Surrogate-model predictions

At the ML-estimated r2SCAN level, Ru migration by the interstitial mechanism in HfO2 (Pca21) (polar orthorhombic, charge 0) shows a migration barrier of 1.97 eV.